| crystal | theory | remark | predicted E_g (without band tails) [eV] |
|---|---|---|---|
| amorphous As20Si9S71 | ML-HSE06 | a learned potential made the glass | 3.04 |
| melt-quenched amorphous Te0.58Ge0.21Se0.21 | ML-HSE06 | a learned potential made the glass | 1.48 |